Estimates from a network trained on simulations for known or invented materials:

Calculations on Bi9Si6O26 (P1) with ML-DFT (r2SCAN) yield a mean κ_lat at 300 K with no phonon–isotope scattering (r2SCAN phonon BTE) of 1.1 W/(m·K).
Calculations on amorphous ZrO2-TiO2-SiO2 (35 mol% TiO2 and 19 mol% SiO2, balance ZrO2) with ML-r2SCAN+rVV10 (remark: a learned potential made the glass) yield a mass density ρm of 4.3 g cm⁻³.
Calculations on amorphous As29Sb9Ge7Te55 with ML-r2SCAN+rVV10 (remark: a learned potential made the glass) yield a formation energy relative to the pure elements of 0.1 eV per atom.
With ML-DFT (r2SCAN), we obtain for Sr3ZnTa2O9 (P-3m1) (remark: without LO-TO splitting) a highest optical phonon frequency at Γ of 868 cm⁻¹.
Calculations on the HfNi12Zn3 (111) surface (Im-3m) with ML-DFT (r2SCAN) yield a surface energy σ of 2.1 J/m2.
With ML-r2SCAN+U, with HSE06's ε∞, we obtain for Cr4Sn5GeO18 (P1) a static dielectric constant κ of 12.
Calculations on amorphous MgO/P2O5-doped SiO2 (11.3 mol% MgO and 2.6 mol% P2O5) with ML-r2SCAN+rVV10 (remark: a learned potential made the glass) yield a mass density ρm of 2.3 g cm⁻³.
With ML-r2SCAN+U, we obtain for MnW7(P2O7)8 (P-1) an estimated Eg of 1.1 eV.
Calculations on Zr3TiSn4O12 (R3m) with ML-hybrid DFT (HSE06) (remark: without LO-TO splitting) yield a highest optical phonon frequency at Γ of 786 cm⁻¹.
With ML-DFT (r2SCAN), we obtain for amorphous ZnO-doped SiO2 (19 mol% ZnO) (remark: a learned potential made the glass) a low-frequency dielectric constant of 4.8.
With ML-r2SCAN+rVV10, we obtain for rutile-type IrO2(101) deposited on rhombohedral BiAlO3(11-20) (remark: this method failed a lab check) a work of separation W_sep of 2.8 J/m2.
Calculations on 4H-CdBr2(0001) [4H polytype] deposited on zircon-type ZrSiO4(100) with ML-r2SCAN+rVV10 (remark: this method failed a lab check) yield a work of separation W_sep of 0.3 J/m2.